Neural-network predictions for known or invented materials

When β-Al1.5In0.25Ga0.25O3/β-Al0.5In0.25Ga1.25O3 on β-In0.25Ga1.75O3(−201) is calculated with an ML model of a dielectric-dependent hybrid+SOC (remark: this method failed a lab check), the ΔE_c (β-Al0.5In0.25Ga1.25O3 relative to β-Al1.5In0.25Ga0.25O3) is -0.68 eV.
When the (211) surface of Bi12PbO20 in I23 is calculated with ML-r²SCAN, the specific surface energy is 0.55 J m-2.
When the β-Al1.5In0.25Ga0.25O3/β-(AlxGa1−x)2O3 (x = 0.625) interface grown on β-Al0.5Ga1.5O3(010) is calculated with an ML model of a dielectric-dependent hybrid+SOC (remark: this method failed a lab check), the ΔE_c (β-Al1.25Ga0.75O3 relative to β-Al1.5In0.25Ga0.25O3) is 0.37 eV.
When tetragonal Pd9SnBi2 in P4/mmm is calculated with ML-r²SCAN, the ω_p is 3.41 eV.